{"compound": "RaMg2O3", "space_group": "P-3m1", "system": "(01-13) surface", "method": "ML-r2SCAN meta-GGA", "ionization energy [eV]": 3.38}